Surrogate-model predictions for known or invented materials (not simulated directly):

Q: What does ML-r²SCAN with HSE06 band edges give for the point defect F$_\text{i}$ in GeF$_4$ (germanium tetrafluoride) (#43) (remark: further charges may be stable)?
A: The transition level above valence band (+1/0) is 1.61 eV.

Q: What does ML-r²SCAN with HSE06 band edges give for the point defect Sb$_\text{Ga}$ in CuGaTeS (#9) (remark: further charges may be stable)?
A: The transition level above valence band (+1/0) is 0.61 eV.

Task: estimate the ML-DD-RSH-CAM result for the point defect Ba$_\text{S}$ in Cs$_4$BaCaCd$_6$S$_{10}$ (#166) (remark: further charges may be stable).
Answer: transition level above valence band (+1/0) 3.02 eV

Task: estimate the ML-hybrid DFT (HSE06) result for Er on Cd's site in MgCd3Se2SO4 (P-1) (remark: further charges may be stable; 4f levels left out).
Answer: transition level above valence band (+1/0) 1.81 eV

Task: estimate the ML-r²SCAN+rVV10 with HSE06 band edges result for the point defect Ba$_\text{K}$ in KNdS$_2$ (#166) (remark: further charges may be stable; 4f levels left out).
Answer: transition level above valence band (+1/0) 3.04 eV

Task: estimate the ML-r²SCAN+rVV10 with HSE06 band edges result for the point defect Mn$_\text{Ba}$ in Ba$_3$P$_2$Se$_8$ (#14) (remark: further charges may be stable).
Answer: transition level above valence band (+1/0) 0.17 eV

Task: estimate the ML-hybrid DFT (HSE06) result for the point defect H$_\text{i}$ in HgZn$_2$Se$_3$ (#9) (remark: further charges may be stable).
Answer: transition level above valence band (+1/0) 1.42 eV

Task: estimate the ML-r²SCAN with HSE06 band edges result for the point defect Al$_\text{Zn}$ in Cu$_2$ZnSiS$_4$ (copper zinc silicon sulfide) (#121) (remark: further charges may be stable).
Answer: transition level above valence band (+1/0) 2.34 eV

Q: What does ML-r²SCAN with HSE06 band edges give for Si on Al's site in InAl3P4 (P-43m) (remark: further charges may be stable)?
A: The transition level above valence band (+1/0) is 2.34 eV.

Task: estimate the ML-r²SCAN with HSE06 band edges result for the point defect v$_\text{Fe}$ in FeGaO$_3$ (gallium ferrite) (#62) (remark: further charges may be stable).
Answer: transition level above valence band (+1/0) 1.21 eV

Task: estimate the ML-r²SCAN with HSE06 band edges result for Zn on Sr's site in Sr2ZnMoO6 (Fm-3m) (remark: further charges may be stable).
Answer: transition level above valence band (+1/0) 0.95 eV

Q: What does ML-r²SCAN+rVV10 with HSE06 band edges give for the point defect Se$_\text{Bi}$ in Bi$_2$OSe$_2$ (#129) (remark: further charges may be stable)?
A: The transition level above valence band (+1/0) is 0.55 eV.

Q: What does ML-r²SCAN with HSE06 band edges give for V on Ni's site in NiMgZnF6 (P-31c) (remark: further charges may be stable)?
A: The transition level above valence band (+1/0) is 4.09 eV.

Task: estimate the ML-r²SCAN with HSE06 band edges result for the point defect S$_\text{N}$ in Si$_3$N$_4$ (silicon nitride) (#159) (remark: further charges may be stable).
Answer: transition level above valence band (+1/0) 4.24 eV

Task: estimate the ML-r²SCAN with HSE06 band edges result for the point defect O$_\text{i}$ in BaHf$_2$O$_5$ (#63) (remark: further charges may be stable).
Answer: transition level above valence band (+1/0) 0.81 eV

Task: estimate the ML-r²SCAN+rVV10 with HSE06 band edges result for the point defect Cr$_\text{Li}$ in LiMg$_2$AlSe$_4$ (#121) (remark: further charges may be stable).
Answer: transition level above valence band (+1/0) 2.13 eV

Task: estimate the ML-hybrid DFT (HSE06) result for the point defect H$_\text{i}$ in HgCdTe$_2$ (#31) (remark: further charges may be stable).
Answer: transition level above valence band (+1/0) 0.71 eV

Q: What does ML-hybrid DFT (HSE06) give for the point defect Rh$_\text{Sn}$ in MgSn$_2$O$_5$ (#63) (remark: further charges may be stable)?
A: The transition level above valence band (+1/0) is 0.81 eV.

Q: What does ML-hybrid DFT (HSE06) give for the point defect W$_\text{i}$ in Ca$_6$MoWN$_8$ (#29) (remark: further charges may be stable)?
A: The transition level above valence band (+1/0) is 2.70 eV.

Q: What does ML-hybrid DFT (HSE06) give for N on O's site in Ca2MnO4 (I41/acd) (remark: further charges may be stable)?
A: The transition level above valence band (+1/0) is 1.24 eV.

Q: What does ML-hybrid DFT (HSE06) give for N vacancy in InAlN2 (I-42d) (remark: further charges may be stable)?
A: The transition level above valence band (+1/0) is 2.57 eV.

Q: What does ML-r²SCAN with HSE06 band edges give for the point defect Cr$_\text{Cu}$ in CuAlN$_2$ (#122) (remark: further charges may be stable)?
A: The transition level above valence band (+1/0) is 1.21 eV.

Q: What does ML-r²SCAN with HSE06 band edges give for the point defect Si$_\text{N}$ in ZrO(NO$_3$)$_2$ (zirconyl nitrate) (#14) (remark: further charges may be stable)?
A: The transition level above valence band (+1/0) is 1.81 eV.

Q: What does ML-r²SCAN with HSE06 band edges give for the point defect O$_\text{Bi}$ in La$_3$BiO$_3$ (#12) (remark: further charges may be stable)?
A: The transition level above valence band (+1/0) is 0.29 eV.

Q: What does ML-hybrid DFT (HSE06) give for Ca on Se's site in CaDy2Se4 (P2/m) (remark: further charges may be stable; 4f levels left out)?
A: The transition level above valence band (+1/0) is 1.91 eV.

Task: estimate the ML-DD-RSH-CAM result for the point defect N$_\text{O}$ in Sr$_2$MgTeO$_6$ (#12) (remark: further charges may be stable).
Answer: transition level above valence band (+1/0) 2.50 eV

Task: estimate the ML-DD-RSH-CAM result for the point defect S$_\text{O}$ in Ca$_5$OS$_4$ (#119) (remark: further charges may be stable).
Answer: transition level above valence band (+1/0) 0.60 eV

Task: estimate the ML-r²SCAN with HSE06 band edges result for the point defect Ge$_\text{Ga}$ in GaAs (gallium arsenide) (#216) (remark: further charges may be stable).
Answer: transition level above valence band (+1/0) 1.34 eV

Task: estimate the ML-hybrid DFT (HSE06) result for the point defect Dy$_\text{i}$ in DyP (dysprosium phosphide) (#225) (remark: further charges may be stable; 4f levels left out).
Answer: transition level above valence band (+1/0) 0.23 eV

Task: estimate the ML-DD-RSH-CAM result for P vacancy in SrGe7P10 (P1) (remark: further charges may be stable).
Answer: transition level above valence band (+1/0) 0.60 eV

Task: estimate the ML-r²SCAN with HSE06 band edges result for Dy on Sr's site in SrZnO2 (Pnma) (remark: further charges may be stable; 4f levels left out).
Answer: transition level above valence band (+1/0) 3.80 eV

Q: What does ML-r²SCAN+rVV10 with HSE06 band edges give for the point defect Se$_\text{i}$ in SrHgSe$_2$ (#156) (remark: further charges may be stable)?
A: The transition level above valence band (+1/0) is 0.40 eV.